Output of a DFT surrogate (not simulated directly):

formula; symmetry; functional; ε_2^inter(1.25 eV)
Cu2 Nb1 Pd4 Ti1; I4/mcm; ML-r2SCAN; 30.7
Ag1 Au1 Sn2 Sr1; I-4m2; ML-r2SCAN; 9.3
Al3 As2 In3 Ru1; P3m1; ML-r2SCAN; 20.0
AlPt3Au4F4; P21/m; ML-r²SCAN+rVV10; 12.0
Au1 Sb3 Ti5; P63/mcm; ML-r2SCAN; 30.8
TaFeCo2; Cm; ML-r2SCAN; 33.4
Al3 Sr4 Zn1; Pmm2; ML-r2SCAN; 17.4
Al1 Ga3 Ir4 La2; P-4m2; ML-r2SCAN; 25.5
In4 La2 Pt1 Rh1; Amm2; ML-r2SCAN; 23.1
As1 Ga1 Ni1; F-43m; ML-r2SCAN; 15.7
Pd2 Pt3 Ru1; Cmmm; ML-r2SCAN; 61
BaGa7; C2/m; ML-r2SCAN; 46.0
Ca2 Ge3 In1; Fmmm; ML-r2SCAN; 21.5
Al1 Mn4 Sc3; P4/mmm; ML-r2SCAN; 25.3
Ca2SiAl16; R3m; ML-r2SCAN; 65
Ag5S2F; Cm; ML-r2SCAN; 6.3
Ag2 Ru1 Zn5; I4/mmm; ML-r2SCAN; 23.3
Ge2ZrTe6; P-31m; ML-r²SCAN+rVV10; 16.0
Sc4RhGa3; Pmm2; ML-r2SCAN; 29.9
Cu2Ag3Rh; R-3m; ML-r2SCAN; 28.3
Ac3 Cu4 Si4; P-4m2; ML-r2SCAN; 18.1
HgSnSe; Cmme; ML-r²SCAN+rVV10; 15.6
Ge2 Mg1 Sr1 Y1; I-4m2; ML-r2SCAN; 11.8
Co2 Fe1 Ir2; P-3m1; ML-r2SCAN; 44.9
Er6Pd2Pb; Immm; ML-r2SCAN; 30.0
B2AgPd2; Cmcm; ML-r2SCAN; 17.0
Cd1 P1 Pd5; Amm2; ML-r2SCAN; 30.4
YAs2; Pa-3; ML-r2SCAN; 10.1
Al6 Ba1 In8 Sr1; P42/mmc; ML-r2SCAN; 49.9
B6 In1 Si2 Y14; P3221; ML-r2SCAN; 22.9
Rh1 Si1 Sr1; P213; ML-r2SCAN; 13.4
Au1 Co1 Cu2; Fm-3m; ML-r2SCAN; 33.7